According to ML-r2SCAN+U shifted to the HSE06 gap, CaTiF4 in I41md, no. 109 has a direct absorption onset at α = 10 μm⁻¹ of 5.68 eV.
According to ML-r2SCAN+U+rVV10 shifted to the HSE06 gap, AuTiCl6 in P-1, no. 2 has a direct absorption onset at α = 10 μm⁻¹ of 2.31 eV.
According to ML-r2SCAN+rVV10 shifted to the HSE06 gap, RbLi2As in Pmmn, no. 59 has a direct absorption onset at α = 10 μm⁻¹ of 2.75 eV.
According to ML-r2SCAN shifted to the HSE06 gap, K7Nb(CrO4)6 in R-3, no. 148 has a direct absorption onset at α = 10 μm⁻¹ of 4.18 eV.
According to ML-r2SCAN shifted to the HSE06 gap+SOC, FrK5SrPH5 in P-1 has a direct absorption onset at α = 10 μm⁻¹ of 2.71 eV.
At the ML-r2SCAN shifted to the HSE06 gap level, SrAgScSeS2 in Cmcm, no. 63 shows a direct absorption onset at α = 10 μm⁻¹ of 3.08 eV.
At the ML-r2SCAN+rVV10 shifted to the HSE06 gap level, NaTmSe2 in R-3m, no. 166 shows a direct absorption onset at α = 10 μm⁻¹ of 3.76 eV.
According to ML-r2SCAN shifted to the HSE06 gap, BaSc2N2O7 in Amm2, no. 38 has a direct absorption onset at α = 10 μm⁻¹ of 5.09 eV.
According to ML-r2SCAN+U shifted to the HSE06 gap, La2Mn2MoF15 in P2, no. 3 has a direct absorption onset at α = 10 μm⁻¹ of 3.89 eV.
According to ML-r2SCAN shifted to the HSE06 gap, BaEuZrSnO6 in F-43m, no. 216 has a direct absorption onset at α = 10 μm⁻¹ of 4.12 eV.
At the ML-r2SCAN shifted to the HSE06 gap level, LaInF6 in Fm-3m shows a direct absorption onset at α = 10 μm⁻¹ of 9.07 eV.
At the ML-r2SCAN+rVV10 shifted to the HSE06 gap level, half-Heusler ScPtBi shows a direct absorption onset at α = 10 μm⁻¹ of 1.33 eV.
At the ML-r2SCAN shifted to the HSE06 gap level, Y2O(SeO3)2 in P42/ncm, no. 138 shows a direct absorption onset at α = 10 μm⁻¹ of 5.57 eV.
According to ML-r2SCAN shifted to the HSE06 gap, Nb5VO15 in Cc, no. 9 has a direct absorption onset at α = 10 μm⁻¹ of 4.30 eV.
According to ML-r2SCAN+U shifted to the HSE06 gap, Cs2HgTiO4 in P4/n, no. 85 has a direct absorption onset at α = 10 μm⁻¹ of 4.79 eV.
According to ML-r2SCAN shifted to the HSE06 gap, Ba16SbP7O24N8 in Cm, no. 8 has a direct absorption onset at α = 10 μm⁻¹ of 5.18 eV.
According to ML-r2SCAN+U shifted to the HSE06 gap, CsNiB4O6F3 in P21/c, no. 14 has a direct absorption onset at α = 10 μm⁻¹ of 7.75 eV.
At the ML-r2SCAN shifted to the HSE06 gap level, SiSeSF12 in I-4, no. 82 shows a direct absorption onset at α = 10 μm⁻¹ of 6.31 eV.
According to ML-r2SCAN+rVV10 shifted to the HSE06 gap, La3H3KCl10O2 in P-1, no. 2 has a direct absorption onset at α = 10 μm⁻¹ of 5.08 eV.
According to ML-r2SCAN shifted to the HSE06 gap, Ba3Ti2Se7 in Fmm2, no. 42 has a direct absorption onset at α = 10 μm⁻¹ of 1.61 eV.
At the ML-r2SCAN+rVV10 shifted to the HSE06 gap level, Cd3S2Cl2 in I213, no. 199 shows a direct absorption onset at α = 10 μm⁻¹ of 4.33 eV.
According to ML-r2SCAN shifted to the HSE06 gap, Ca3BeSe4 in P-43m, no. 215 has a direct absorption onset at α = 10 μm⁻¹ of 4.48 eV.
At the ML-r2SCAN shifted to the HSE06 gap level, KY(CO3)F2 in Pnma, no. 62 shows a direct absorption onset at α = 10 μm⁻¹ of 8.32 eV.
At the ML-r2SCAN+rVV10 shifted to the HSE06 gap level, ordered Cs0.25K0.5Li0.25Br in Cmcm, no. 63 shows a direct absorption onset at α = 10 μm⁻¹ of 6.50 eV.
According to ML-r2SCAN+rVV10 shifted to the HSE06 gap, Ag2ZnSiTe4 in I-4 has a direct absorption onset at α = 10 μm⁻¹ of 2.39 eV.
According to ML-r2SCAN shifted to the HSE06 gap, K3Y4(PO4)2F9 in P21/m, no. 11 has a direct absorption onset at α = 10 μm⁻¹ of 8.53 eV.
At the ML-r2SCAN shifted to the HSE06 gap level, Sr11Pb4Ti10O35 in P1 shows a direct absorption onset at α = 10 μm⁻¹ of 4.18 eV.
At the ML-r2SCAN shifted to the HSE06 gap level, BaSrLa2Ti2N6 in P21/m shows a direct absorption onset at α = 10 μm⁻¹ of 2.86 eV.
At the ML-r2SCAN shifted to the HSE06 gap+SOC level, BeHgTe2 in P3m1, no. 156 shows a direct absorption onset at α = 10 μm⁻¹ of 2.11 eV.
At the ML-r2SCAN shifted to the HSE06 gap level, ordered Hf0.5Zr0.5NiSn in Pm, no. 6 shows a direct absorption onset at α = 10 μm⁻¹ of 1.44 eV.
According to ML-r2SCAN shifted to the HSE06 gap, ReP4 in Pbca has a direct absorption onset at α = 10 μm⁻¹ of 2.17 eV.
At the ML-r2SCAN shifted to the HSE06 gap level, CaAl2F8 in P21/m shows a direct absorption onset at α = 10 μm⁻¹ of 10.62 eV.